Estimates for ideal, clean interfaces

We ran ML-estimated r²SCAN+rVV10 on C2/m Ga2O3(100) on P42/mnm SnO2(100) and found that its interface separation energy is 0.41 J/m².
We ran ML-estimated r²SCAN+rVV10 on ZnRh2O4(110) [Fd-3m] covered by Na3OCl(110) [Pm-3m] and found that its interface separation energy is 2 J/m².
We ran ML-estimated r²SCAN+rVV10 on ScPd3(110) [Pm-3m] covered by Pt3Ge(112) [I4/mcm] and found that its interface separation energy is 3.59 J/m².
When RbErS2(10-14) [R-3m] covered by CdAs2(110) [I4122] is calculated with ML-estimated r²SCAN+rVV10, the interface separation energy is 0.66 J/m².
We ran ML-estimated r²SCAN+rVV10 on Fm-3m SrF2(110) on F-43m YPtSb(110) and found that its interface separation energy is 0.76 J/m².
When a La(001) coating on Ni2Si(101) is calculated with ML-estimated r²SCAN+rVV10 (remark: this method has passed no lab check, and failed one on pairs that react), the work of interfacial separation per unit area is 3.18 J/m².
We ran ML-estimated r²SCAN+rVV10 on ZnIn2Te4(100) [I-4] covered by SrPd2(100) [Fd-3m] (remark: this method failed a lab check: work of separation) and found that its interface separation energy is 1.95 J/m².
When RhTe(10-10) [P63/mmc] covered by Ti(0001) [P63/mmc] is calculated with ML-estimated r²SCAN+rVV10, the interface separation energy is 3.45 J/m².